{"compound": "CuAu5", "space_group": "Amm2", "method": "ML-r2SCAN", "least unscreened plasma energy over polarisations [eV]": 8.02}
{"compound": "V2Ni2Pt", "space_group": "P4/mbm", "method": "ML-r2SCAN", "least unscreened plasma energy over polarisations [eV]": 2.36}
{"compound": "WMg7", "space_group": "I4/mmm", "method": "ML-r2SCAN", "least unscreened plasma energy over polarisations [eV]": 2.97}
{"compound": "Ba14MnSi21Hg28Pd9", "space_group": "I-42m", "method": "ML-r2SCAN", "least unscreened plasma energy over polarisations [eV]": 1.67}
{"compound": "Sc4PdCu2Ga", "space_group": "R-3m", "method": "ML-r2SCAN", "least unscreened plasma energy over polarisations [eV]": 4.14}
{"compound": "CrRh6Al", "space_group": "P4/mmm", "method": "ML-r2SCAN", "least unscreened plasma energy over polarisations [eV]": 4.10}
{"compound": "La2Au3Zn4Ge", "space_group": "P-4m2", "method": "ML-r2SCAN", "least unscreened plasma energy over polarisations [eV]": 2.39}
{"compound": "LaScIr", "space_group": "P-62m", "method": "ML-r2SCAN", "least unscreened plasma energy over polarisations [eV]": 2.49}
{"compound": "IrSe4", "space_group": "P21/c", "method": "ML-r2SCAN+rVV10", "least unscreened plasma energy over polarisations [eV]": 1.53}
{"compound": "Ca2Cu2Au", "space_group": "C2/m", "method": "ML-r2SCAN", "least unscreened plasma energy over polarisations [eV]": 3.33}
{"compound": "Ca3Pd4", "space_group": "R-3", "method": "ML-r2SCAN", "least unscreened plasma energy over polarisations [eV]": 3.15}
{"compound": "Ag5Ga2Ti2", "space_group": "C2/m", "method": "ML-r2SCAN", "least unscreened plasma energy over polarisations [eV]": 2.82}
{"compound": "LuSrSn", "space_group": "P-62m", "method": "ML-r2SCAN", "least unscreened plasma energy over polarisations [eV]": 1.09}
{"compound": "Al6RbSe5", "space_group": "C2/m", "method": "ML-r2SCAN", "least unscreened plasma energy over polarisations [eV]": 0.99}
{"compound": "Hf2MgGa4Al3", "space_group": "P-4m2", "method": "ML-r2SCAN", "least unscreened plasma energy over polarisations [eV]": 3.53}
{"compound": "La6CuSe5", "space_group": "Cm", "method": "ML-r2SCAN+rVV10", "least unscreened plasma energy over polarisations [eV]": 1.81}
{"compound": "Ta2Ru5B2As", "space_group": "P4/mbm", "method": "ML-r2SCAN", "least unscreened plasma energy over polarisations [eV]": 1.71}
{"compound": "Zr2Ni3Cu3", "space_group": "I4/mmm", "method": "ML-r2SCAN", "least unscreened plasma energy over polarisations [eV]": 2.86}
{"compound": "Ti2FeRh3", "space_group": "Cmmm", "method": "ML-r2SCAN", "least unscreened plasma energy over polarisations [eV]": 3.24}
{"compound": "BaSb2Pb2", "space_group": "I4/mmm", "method": "ML-r2SCAN+rVV10", "least unscreened plasma energy over polarisations [eV]": 2.03}
{"compound": "MgCu2Ga", "space_group": "P-1", "method": "ML-r2SCAN", "least unscreened plasma energy over polarisations [eV]": 5.25}
{"compound": "SrPt4ZnSb", "space_group": "P3m1", "method": "ML-r2SCAN", "least unscreened plasma energy over polarisations [eV]": 2.36}
{"compound": "Sr8Fe8CoSn8Rh7", "space_group": "P3m1", "method": "ML-r2SCAN", "least unscreened plasma energy over polarisations [eV]": 0.74}
{"compound": "MgPt5Zn2", "space_group": "I4/mmm", "method": "ML-r2SCAN", "least unscreened plasma energy over polarisations [eV]": 3.66}